Estimates for ideal, clean interfaces

ML-predicted r2SCAN+rVV10 gives wurtzite-kesterite Ag2ZnSiS4(010) on a rhombohedral MgAl2Se4(0001) substrate a work of separation of 0.3 J m⁻².

ML-predicted r2SCAN+rVV10 predicts that CaF2-type NiSi2(111) on a tetragonal YPO4(110) substrate (remark: this method failed a lab check: work of separation) has a work of separation of 0.5 J m⁻².

ML-predicted r2SCAN+rVV10 predicts that Pd(111) on Na2O(110) (antifluorite structure) (remark: this method failed a lab check: a work of adhesion's change between two substrates) has a work of separation of 1.2 J m⁻².

ML-predicted r2SCAN+rVV10 predicts that B1 NdSb(100) on a rutile-type IrO2(110) substrate has a work of separation of 2.7 J m⁻².

ML-predicted r2SCAN+rVV10 gives Pbcn FeAl3Si2(001) on Pm-3m NbO(110) a work of separation of 2.6 J m⁻².

ML-predicted r2SCAN+rVV10 gives Pm-3m MgAu(110) on Cmc21 Si2N2O(010) (remark: this method failed a lab check: work of separation) a work of separation of 1.8 J m⁻².

ML-predicted r2SCAN+rVV10 gives cubic ZnTe(100) on a tetragonal SrMoO4(001) substrate a work of separation of 0.4 J m⁻².

ML-predicted r2SCAN+rVV10 predicts that Cmcm Hf3AlN(001) on Fm-3m Co2FeGa(100) has a work of separation of 4.4 J m⁻².

ML-predicted r2SCAN+rVV10 gives hexagonal WC(10-10) on a rhombohedral RbLuO2(0001) substrate (remark: this method failed a lab check: work of separation) a work of separation of 0.7 J m⁻².

ML-predicted r2SCAN+rVV10 predicts that P-3m1 MgI2(0001) on Fm-3m BaF2(111) has a work of separation of 0.3 J m⁻².

ML-predicted r2SCAN+rVV10 gives Fm-3m Ir2P(100) on Pm-3m HfIr3(111) a work of separation of 5.3 J m⁻².

ML-predicted r2SCAN+rVV10 gives Pt(111) on RuB2(110) (ruthenium diboride structure) (remark: this method has passed no lab check, and failed one on pairs that react) a work of separation of 4.3 J m⁻².

ML-predicted r2SCAN+rVV10 predicts that Pd(001)/thortveitite-structured Sc2Si2O7(110) (remark: this method failed a lab check: a work of adhesion's change between two substrates) has a work of separation of 1 J m⁻².

ML-predicted r2SCAN+rVV10 gives Pmmn Cu3Ge(100) on Pm-3m AuZn(111) a work of separation of 2.1 J m⁻².

ML-predicted r2SCAN+rVV10 gives CrSi2-type TaGe2(10-10) on a cubic OsSi(110) substrate (remark: this method failed a lab check: work of separation) a work of separation of 3.6 J m⁻².

ML-predicted r2SCAN+rVV10 predicts that tetragonal Ba2Nb5O9(001) on a cubic BaMoO3(100) substrate has a work of separation of 3.1 J m⁻².

ML-predicted r2SCAN+rVV10 predicts that R32 Ni3Se2(10-11) on Ibam SiSe2(110) (remark: this method failed a lab check: work of separation) has a work of separation of 0.5 J m⁻².

ML-predicted r2SCAN+rVV10 gives Cu3Au-type VIr3(100) on a cubic NiAl(110) substrate a work of separation of 4.7 J m⁻².

ML-predicted r2SCAN+rVV10 predicts that cubic PrH2(111) on a hexagonal ZrNi3(0001) substrate has a work of separation of 2.4 J m⁻².

ML-predicted r2SCAN+rVV10 predicts that orthorhombic AuSn4(010) on a trirutile MgSb2O6(100) substrate (remark: this method failed a lab check: work of separation) has a work of separation of 1.1 J m⁻².

ML-predicted r2SCAN+rVV10 gives MgCu2-type HfMo2(100) on a cubic ZrRh3(100) substrate a work of separation of 5.6 J m⁻².

ML-predicted r2SCAN+rVV10 predicts that Pm-3n Mo3Ge(100) on Im-3m Cr(110) has a work of separation of 4.2 J m⁻².

ML-predicted r2SCAN+rVV10 gives fcc Cu(100) on a tetragonal NbP(101) substrate a work of separation of 3.1 J m⁻².

ML-predicted r2SCAN+rVV10 gives P6/mmm NdGa2(0001) on P42/nmc HfO2(001) (remark: this method failed a lab check: work of separation) a work of separation of 1.8 J m⁻².